Estimated by a model fitted to DFT

Formula  Functional  Remark  Ideal work of separation [J/m²]
ScPtSb (110) (F-43m) covered by ErMg (110) (Pm-3m)  ML-estimated r²SCAN+rVV10  this method failed a lab check: work of separation  2.47
LaBr3 (11-20) (P6_3/m) covered by Ta2Ni (110) (I4/mcm)  ML-estimated r²SCAN+rVV10  this method failed a lab check: work of separation  1.08
Ir3Si (110) (I4/mcm) covered by YPt2 (100) (Fd-3m)  ML-estimated r²SCAN+rVV10  -  4.56
I-4 Ni3P(100) on P3121 B2O3(01-11)  ML-estimated r²SCAN+rVV10  this method failed a lab check: work of separation  0.57
Fm-3m Cu(100) on Fm-3m Ca(111)  ML-estimated r²SCAN+rVV10  -  2.19
TbMg (111) (Pm-3m) covered by NiSb2 (010) (Pnnm)  ML-estimated r²SCAN+rVV10  -  2.5
ScN (100) (Fm-3m) covered by TiRe (111) (Pm-3m)  ML-estimated r²SCAN+rVV10  this method failed a lab check: work of separation  2.98
Co2Al9 (101) (P2_1/c) covered by La (111) (Fm-3m)  ML-estimated r²SCAN+rVV10  -  2.86
LiI (100) (Fm-3m) covered by ScPt (110) (Pm-3m)  ML-estimated r²SCAN+rVV10  this method failed a lab check: work of separation  0.52
InSb (100) (F-43m) covered by BaS3 (001) (P-42_1m)  ML-estimated r²SCAN+rVV10  -  0.57
Fm-3m ThN(100) on Pnma Ni2Si(001)  ML-estimated r²SCAN+rVV10  -  3.29
Pm-3n W(110) on P212121 ZnO2H2(001)  ML-estimated r²SCAN+rVV10  this method failed a lab check: work of separation  2.1
Ba2ZnAs2 (110) (Ibam) covered by YSe (100) (Fm-3m)  ML-estimated r²SCAN+rVV10  this method failed a lab check: work of separation  0.48
Pm-3m Pd3Sn(110) on I4/m Ba2CaWO6(110)  ML-estimated r²SCAN+rVV10  this method failed a lab check: work of separation  1.28
Pt (110) (Fm-3m) covered by NiB (010) (Cmcm)  ML-estimated r²SCAN+rVV10  -  4.19
Fm-3m Ir2P(111) on C2/c GdNbO4(110)  ML-estimated r²SCAN+rVV10  this method failed a lab check: work of separation  1.09
WSi2 (101) (I4/mmm) covered by ThP (100) (Fm-3m)  ML-estimated r²SCAN+rVV10  -  2.23
W (111) (Im-3m) covered by Mo2N (100) (I4_1/amd)  ML-estimated r²SCAN+rVV10  -  4.28
Cr (100) (Im-3m) covered by CoAl (100) (Pm-3m)  ML-estimated r²SCAN+rVV10  -  5.21
Fm-3m Pt(111) on Fm-3m HgPo(110)  ML-estimated r²SCAN+rVV10  -  2.34
Ho2O2Se (01-11) (P-3m1) covered by As2Te3 (001) (C2/m)  ML-estimated r²SCAN+rVV10  -  0.42
R-3m Bi3Se4(0001) on Cmce Bi2TeO6(010)  ML-estimated r²SCAN+rVV10  this method failed a lab check: work of separation  0.32
CaZnF4 (001) (I4_1/a) covered by FeNi (001) (P4/mmm)  ML-estimated r²SCAN+rVV10  this method failed a lab check: work of separation  1.1
SrSe (100) (Fm-3m) covered by SiC (100) (F-43m)  ML-estimated r²SCAN+rVV10  -  2.04